Machine-learning estimates, not calculations

film of P42/mnm IrO2(101) on Immm Na2PtO2(001)
functional: surrogate r²SCAN+rVV10
remark: this method failed a lab check: work of separation
work of separation: 1.22 J/m²

film of Fm-3m LiF(100) on Fd-3m Ag2MoO4(110)
functional: surrogate r²SCAN+rVV10
work of separation: 0.44 J/m²